Machine-learning estimates, not calculations

Q: What does ML-estimated DFT-r2SCAN give for migration of the Re_C–V_C pair in 4H-silicon carbide (singly negative)?
A: The migration barrier is 4.16 eV.

Q: What does ML-DFT-HSE06 give for diffusion of interstitial vanadium in bixbyite scandium oxide (net charge 0)?
A: The migration barrier is 1.76 eV.

Task: estimate the ML-DFT-r2SCAN result for Ni migration by the vacancy mechanism in CoSi2 (Fm-3m) (fluorite-type, on Si's site, paired with a vacancy of Si).
Answer: migration barrier 1.76 eV

Q: What does ML-predicted DFT-r2SCAN give for diffusion of interstitial tantalum in θ-alumina (net charge +5)?
A: The migration barrier is 2.27 eV.